Surrogate-model predictions

ML-predicted HSE06 predicts that gallium at a cerium site paired with lutetium replacing a cerium atom in fluorite CeO2 has a pair binding energy at total charge +1 of 0.87 eV.